Estimates for ideal, clean interfaces

At the surrogate r2SCAN+rVV10 level, an Al(100)/Na2O(111) junction (remark: this method failed a lab check: work of separation) shows a work of separation of 0.4 J/m2.

At the surrogate r2SCAN+rVV10 level, Cmcm CrB(010) on Pnma PdGe(101) shows a work of separation of 3.5 J/m2.

According to surrogate r2SCAN+rVV10, a Pt2Si(100)/CoB(001) junction has a work of separation of 3.7 J/m2.

At the surrogate r2SCAN+rVV10 level, I4/mmm OsAl2(001) on Pa-3 ZnSe2(100) shows a work of separation of 2 J/m2.